Task: estimate the ML-r2SCAN+rVV10 with HSE06 band edges result for cubic KMnF₃(111) grown on tetragonal BaO₂(001).
Answer: valence band lineup (KMnF₃ measured from BaO₂) -0.4 eV

Q: What does ML-HSE06 hybrid DFT give for amorphous As50Al31Ti19 oxide (remark: a learned potential made the glass)?
A: The estimated gap with tail states is 4.4 eV.